Estimates, from a fitted model

# ML-estimated volume per atom [Å³]; ML-estimated compression modulus [GPa]; ML-estimated melting point T_m [K]
YbAgI4O12: 15.4 40.9 844
H17P8CoB8Se: 12.3 16.4 535
Nb3RbO8: 15.2 80 1714
InNaRb2Br6: 33 17.1 839
BiPrO3: 16.0 87 1662
KAs2InO7: 14.7 55 1354
Rb2LaP2Co7: 17.8 67 1278
H12RhIn4S2Cl2Si2: 15.6 19.8 529
CuH5NO11Si3: 10.8 35.2 758
KH7O4: 9.1 20.5 453
NaGeHO3: 12.2 43.7 896
DyFe3Cl12: 26 17.1 628
AlNb: 16.8 152 2114
GaLiS2O6: 12.6 38.6 822
Sm2Se3O12: 14.6 60 1031
Eu2CN2F2: 15.5 63 1398